Estimates for ideal, clean interfaces

P63/mmc Zr(0001) on Fm-3m Co2FeSi(100) was studied in surrogate r2SCAN+rVV10, where its interface separation energy equals 4.37 J/m^2.
TiSi<sub>2</sub>(021) [Cmcm]/Sr<sub>3</sub>As<sub>4</sub>(010) [Fdd2] was studied in surrogate r2SCAN+rVV10 (remark: this method failed a lab check: work of separation), where its interface separation energy equals 1.13 J/m^2.
NbN(10-10) [P-6m2]/LiBr(100) [Fm-3m] was studied in surrogate r2SCAN+rVV10 (remark: this method failed a lab check: work of separation), where its interface separation energy equals 0.26 J/m^2.
HfTe<sub>2</sub>(0001) [P-3m1]/Au(100) [Fm-3m] was studied in surrogate r2SCAN+rVV10, where its interface separation energy equals 0.84 J/m^2.
P63/mmc Sr(10-11) on P21/m TiS3(001) was studied in surrogate r2SCAN+rVV10 (remark: this method failed a lab check: work of separation), where its interface separation energy equals 2.12 J/m^2.
Fe(110) bonded to W<sub>5</sub>Si<sub>3</sub>(101) was studied in surrogate r2SCAN+rVV10 (remark: this method has passed no lab check, and failed one on pairs that react), where its work of interfacial separation per unit area equals 4.61 J/m^2.
Within surrogate r2SCAN+rVV10, Fm-3m Co2FeAl(111) on P-3m1 Sm2O2S(0001) (remark: this method failed a lab check: work of separation) is found to have an interface separation energy of 2.53 J/m^2.
Within surrogate r2SCAN+rVV10, P63/mmc Tc(10-10) on P-6m2 MoP(0001) is found to have an interface separation energy of 5.48 J/m^2.
Within surrogate r2SCAN+rVV10, ErMg(110) [Pm-3m]/Ni<sub>3</sub>Sn<sub>4</sub>(100) [C2/m] is found to have an interface separation energy of 3.03 J/m^2.
Within surrogate r2SCAN+rVV10, NbGe<sub>2</sub>(0001) [P6<sub>2</sub>22]/YB<sub>2</sub>(10-11) [P6/mmm] is found to have an interface separation energy of 2.63 J/m^2.
Ta<sub>2</sub>B(101) [I4/mcm]/InTe(111) [Fm-3m] was studied in surrogate r2SCAN+rVV10, where its interface separation energy equals 2.48 J/m^2.
Cu(100) [Fm-3m]/BaMg<sub>2</sub>P<sub>2</sub>(0001) [P-3m1] was studied in surrogate r2SCAN+rVV10 (remark: this method failed a lab check: work of separation), where its interface separation energy equals 1.5 J/m^2.
Within surrogate r2SCAN+rVV10, PdSb<sub>2</sub>(100) [Pa-3]/Ta<sub>2</sub>GaC(0001) [P6<sub>3</sub>/mmc] is found to have an interface separation energy of 2.83 J/m^2.
P-6m2 LiPd(10-10) on R-3m RbTmO2(10-14) was studied in surrogate r2SCAN+rVV10 (remark: this method failed a lab check: work of separation), where its interface separation energy equals 0.97 J/m^2.
Co(0001) on Mo2B(101) (CuAl2 structure) was studied in surrogate r2SCAN+rVV10 (remark: this method has passed no lab check, and failed one on pairs that react), where its work of interfacial separation per unit area equals 4.48 J/m^2.
Within surrogate r2SCAN+rVV10, TaB(111) [Cmcm]/PtGe(101) [Pnma] is found to have an interface separation energy of 3.4 J/m^2.
Zr(0001) bonded to LaGaO<sub>3</sub>(100) was studied in surrogate r2SCAN+rVV10 (remark: this method failed a lab check: a work of adhesion's change between two substrates), where its work of interfacial separation per unit area equals 3.22 J/m^2.
Within surrogate r2SCAN+rVV10, TaN(10-10) [P-6m2]/CaIn<sub>2</sub>P<sub>2</sub>(0001) [P6<sub>3</sub>/mmc] (remark: this method failed a lab check: work of separation) is found to have an interface separation energy of 1.42 J/m^2.
Within surrogate r2SCAN+rVV10, P4/mmm PdHg(101) on Pm-3m YZn(111) is found to have an interface separation energy of 2.79 J/m^2.
Within surrogate r2SCAN+rVV10, ZrGe<sub>2</sub>(021) [Cmcm]/MoP(10-10) [P-6m2] is found to have an interface separation energy of 1.81 J/m^2.
Within surrogate r2SCAN+rVV10, CsH(100) [Fm-3m]/CsHgF<sub>3</sub>(100) [Pm-3m] is found to have an interface separation energy of 1.95 J/m^2.
Hf<sub>5</sub>Ge<sub>3</sub>(0001) [P6<sub>3</sub>/mcm]/ScPt(111) [Pm-3m] was studied in surrogate r2SCAN+rVV10, where its interface separation energy equals 4.11 J/m^2.
CaZnF<sub>4</sub>(101) [I4<sub>1</sub>/a]/Ba<sub>3</sub>Nb<sub>2</sub>O<sub>8</sub>(01-12) [R-3m] was studied in surrogate r2SCAN+rVV10, where its interface separation energy equals 1.04 J/m^2.
Within surrogate r2SCAN+rVV10, Pt<sub>2</sub>Ge(11-21) [P-62m]/W(110) [Im-3m] is found to have an interface separation energy of 4.43 J/m^2.
Within surrogate r2SCAN+rVV10, P4/mmm TiAl(110) on P-3m1 Sm2O2Se(01-11) (remark: this method failed a lab check: work of separation) is found to have an interface separation energy of 1.71 J/m^2.
Within surrogate r2SCAN+rVV10, CuI(110) [F-43m]/AgInSe<sub>2</sub>(110) [I-42d] is found to have an interface separation energy of 0.67 J/m^2.
Within surrogate r2SCAN+rVV10, Cmcm ScGe(010) on Pmn21 WTe2(001) is found to have an interface separation energy of 0.95 J/m^2.
Within surrogate r2SCAN+rVV10, PtSn<sub>2</sub>(111) [Fm-3m]/Sm<sub>2</sub>O<sub>2</sub>Te(103) [I4/mmm] (remark: this method failed a lab check: work of separation) is found to have an interface separation energy of 0.71 J/m^2.
HfGeTe<sub>4</sub>(010) [Cmc2<sub>1</sub>]/BaB<sub>2</sub>Se<sub>6</sub>(001) [Cmce] was studied in surrogate r2SCAN+rVV10, where its interface separation energy equals 0.2 J/m^2.
Within surrogate r2SCAN+rVV10, ScB<sub>12</sub>(111) [Fm-3m]/TiGe<sub>2</sub>(010) [Fddd] is found to have an interface separation energy of 3.35 J/m^2.
P63/mmc MnBi(10-10) on R-3m KBiS2(10-14) was studied in surrogate r2SCAN+rVV10 (remark: this method failed a lab check: work of separation), where its interface separation energy equals 0.41 J/m^2.
Ir(100) [Fm-3m]/BiOCl(001) [P4/nmm] was studied in surrogate r2SCAN+rVV10 (remark: this method failed a lab check: work of separation), where its interface separation energy equals 0.88 J/m^2.